Calculated results with some random noise added

AlN, N–N complex (N_i–N_i) / approximate HSE / pair binding energy for neutral defects (isolated defects minus complex) 1.59 eV
monoclinic O2Zr in P21/c, vacancy-assisted diffusion of substitutional Mg on Zr sites, -6 charge state / approximate HSE (remark: The guest and the vacancy have formal charges of one sign, so they may repel, and be kept together only by the definition) / E_m along [0 0 1] 1.94 eV
rhombohedral FOY in R-3m, diffusion of interstitial Ta, +5 charge state / approximate r²SCAN (remark: In r2SCAN a form with the displaced host atom further from the guest, or the host further rearranged, lies up to 0.3 eV below the lowest compact form; In r2SCAN the search met a form with two or more host atoms on other elements' sites, 3.6 eV under the path's top; The r2SCAN search in 96 sites also met a path whose top is at only about 2.0 eV) / energy barrier for migration within the (0 0 1) plane 2.97 eV
TeZn, diffusion of interstitial Au, -1 charge state / approximate r²SCAN / barrier to long-range migration in three dimensions 1.25 eV
o-HfO2 in Pca21, Ti–H complex (Ti_Hf–H_i) / approximate HSE / pair binding energy for Ti_Hf[−] + H_i[+] -> (Ti_Hf–H_i)[0] (isolated defects minus complex) 0.46 eV
monoclinic Ga2O3, Cl–Zr complex (ClO–ZrGa) / approximate HSE / pair binding energy for Cl_O[+] + Zr_Ga[+] -> (Cl_O–Zr_Ga)[2+] (isolated defects minus complex) -0.73 eV
cubic O3Sc2 in Ia-3, Si dopant on a Sc site (SiSc) / approximate HSE / transition level (+/−) above E_v 5.21 eV
bixbyite In2O3, Si–Zr complex (SiIn–ZrIn) / approximate HSE / pair binding energy for Fermi level at the host's own trapped hole's level (isolated defects minus complex) -0.14 eV
hexagonal La2O3, Ge–Hf complex (GeLa–HfLa) / approximate HSE (remark: the host may rearrange around Ge_La–Hf_La(0); a level of Hf_La(0) may be missing) / pair binding energy for neutral defects (isolated defects minus complex) 3.34 eV
AlAs, H–H complex (H_i–H_i) / approximate HSE / pair binding energy for E_F = E_v + E_g/2 (isolated defects minus complex) 1.6 eV
corundum Al2O3 in R-3c, diffusion of interstitial S, -2 charge state / approximate r²SCAN / barrier to long-range migration in three dimensions 2.37 eV
α-quartz O2Si, C–Ge complex (CO–GeSi) / approximate HSE (remark: C_O–Ge_Si can rearrange into a lower defect) / acceptor ionization energy (0/−) 4.47 eV